# Learned estimates of DFT results (not calculations)

Within ML-DFT-r2SCAN, Se0.62Ge0.21As0.17 glass (remark: a learned potential made the glass) is found to have a static dielectric constant of 9.
Within ML-DFT-r2SCAN, amorphous Cu63Ba22La15 oxide (remark: a learned potential made the glass) is found to have a static dielectric constant of 15.